Calculated results with some random noise added

With approximate HSE06, we obtain for Al substituting for Ti next to a N atom occupying an O site in anatase TiO2 a pair binding energy (Al_Ti(-1) + N_O(+5) → Al_Ti–N_O(+4)) of 0.86 eV. With approximate HSE06, we obtain for the N_Si-V_Si complex in diamond cubic Si (space group Fd-3m) a complex binding energy, N_Si(+1) + v_Si(0) → N_Si–v_Si(+1) of 1.79 eV.